Predictions of a model fitted to DFT for real and hypothetical materials (not first-principles results):

At the ML-r2SCAN+D3 level, Se52Te28Y20 glass (remark: a learned potential made the glass) shows a formation energy of -0.55 eV/atom. According to ML-r2SCAN, amorphous As69Y31 oxynitride with 28% N (remark: a learned potential made the glass) has a formation energy of -1.99 eV/atom. According to ML-r2SCAN+D3, Se35As25Te23Ge17 glass (remark: a learned potential made the glass) has a formation energy of -0.01 eV/atom. At the ML-r2SCAN+D3 level, amorphous As58Se25S17 (remark: a learned potential made the glass) shows a formation energy of 0.01 eV/atom. According to ML-r2SCAN+D3, Te76Cu24 glass (remark: a learned potential made the glass) has a formation energy of -0.12 eV/atom. At the ML-r2SCAN+D3 level, As55Se45 glass (remark: a learned potential made the glass) shows a formation energy of 0.02 eV/atom. According to ML-r2SCAN, SiO2-Sc2O3-TiO2 glass (molar ratio 61.7:14.3:24) (remark: a learned potential made the glass) has a formation energy of -3.11 eV/atom. At the ML-r2SCAN+D3 level, amorphous Ge13As7Sb18Te62 (remark: a learned potential made the glass) shows a formation energy of 0.04 eV/atom. At the ML-r2SCAN level, amorphous Si70Sc30 oxide (remark: a learned potential made the glass) shows a formation energy of -3.11 eV/atom. According to ML-r2SCAN+D3, Ge33Te33Se20As14 glass (remark: a learned potential made the glass) has a formation energy of 0.01 eV/atom. At the ML-r2SCAN level, Y2O3-doped SiO2 glass (11.7 mol% Y2O3) (remark: a learned potential made the glass) shows a formation energy of -3.09 eV/atom. At the ML-r2SCAN level, Si0.95W0.03Al0.02O1.21N0.54 glass (remark: a learned potential made the glass) shows a formation energy of -2.21 eV/atom. According to ML-r2SCAN, Ta2O5-SiO2-SrO glass (molar ratio 25:51.2:23.8) (remark: a learned potential made the glass) has a formation energy of -3.04 eV/atom. At the ML-r2SCAN+D3 level, amorphous Ge27Al8Te38Se27 (remark: a learned potential made the glass) shows a formation energy of -0.14 eV/atom. According to ML-r2SCAN+D3, Te46Si43Sb11 glass (remark: a learned potential made the glass) has a formation energy of 0.04 eV/atom. According to ML-r2SCAN, SiO2-Al2O3-La2O3 glass (molar ratio 75:18.1:6.9) (remark: a learned potential made the glass) has a formation energy of -3.06 eV/atom. According to ML-r2SCAN, amorphous Si58Sc25Ta17 oxynitride with 30% N (remark: a learned potential made the glass) has a formation energy of -2.47 eV/atom. At the ML-r2SCAN level, MgO-Al2O3-SiO2 glass (molar ratio 59.1:25.8:15.1) (remark: a learned potential made the glass) shows a formation energy of -2.98 eV/atom. According to ML-r2SCAN, Sc2O3-Al2O3-SiO2 glass (molar ratio 50.9:34.3:14.8) (remark: a learned potential made the glass) has a formation energy of -3.38 eV/atom. At the ML-r2SCAN level, non-crystalline Si-Y-Ta-O-N (cation ratio Si:Y:Ta = 76:14:10, N/(N+O) = 0.39) (remark: a learned potential made the glass) shows a formation energy of -2.22 eV/atom. According to ML-r2SCAN, GeO2-Ta2O5-MgO-TiO2 glass (molar ratio 67.4:16.3:11.6:4.7) (remark: a learned potential made the glass) has a formation energy of -2.47 eV/atom. At the ML-r2SCAN level, Al2O3-MgO-SiO2-TiO2 glass (molar ratio 39.9:30.8:21:8.4) (remark: a learned potential made the glass) shows a formation energy of -3.05 eV/atom. According to ML-r2SCAN, amorphous As64La36 oxide (remark: a learned potential made the glass) has a formation energy of -2.50 eV/atom. At the ML-r2SCAN level, Si0.51La0.49O1.07N0.46 glass (remark: a learned potential made the glass) shows a formation energy of -2.75 eV/atom.